Surrogate-model predictions

Formula, Symmetry, Case, Functional, Remark, Result
rutile SnO2, -, 1NN complex of Zr substituting for Sn with one Ga atom in place of a host Sn atom, ML-estimated HSE06, -, binding energy evaluated at mid-gap 0.1 eV
beta-Si3N4, P63/m, substitutional Sn on the Si sublattice beside As on the Si site, ML-predicted HSE06, shallow levels aren't counted, -1/-3 level below the conduction band minimum 1.15 eV
C, Fd-3m, nearest-neighbour configuration of a single B atom replacing C and Zn substituting for C, ML-predicted HSE06, shallow levels aren't counted, energy of the -1/-2 transition above the valence band top 3.89 eV
CaF2, Fm-3m, Ca_F substitutional defect with the P_F substitutional defect as its nearest neighbour, surrogate HSE06, shallow levels aren't counted, transition level for +1/-1 relative to the VBM 6.05 eV